Surrogate-model predictions (not calculations).

## Ti2Pt6B [Fm-3m, cubic]
ML-DFT (r2SCAN) results
density: 16.2 g/cm³

## BaZnTiF7 [P21/c]
ML-r2SCAN+U shifted to the HSE06 gap results
predicted onset above band gap: 2.371 eV

## La2Rh4MgBi3 [P-4m2, tetragonal]
ML-DFT (r2SCAN) results
interband ε2 (0.75 eV): 35.9

## Sr3Ca2Ge5Br30 [R-3m, rhombohedral]
ML-DFT (r2SCAN) results
electron mass (in the ab plane): 0.68 m_e

## W45B40Ti15 glass
ML-DFT (r2SCAN) results
remark: a learned potential made the glass
mean coordination: 11.4

## BaBi6O4(VO4)4 [P-1, triclinic], (1-10) surface plane, from the bulk band edges
ML-DFT (r2SCAN) results
electron affinity: 3.43 eV

## La6Al2CN [Fm-3m, cubic]
ML-DFT (r2SCAN) results
interband ε2 (0.75 eV): 16.0

## V4YN4 [I4/m]
ML-DFT (r2SCAN) results
remark: probably metallic, and in good metals electrons carry most of the heat
minimum lattice thermal conductivity: 2.04 W/(m K)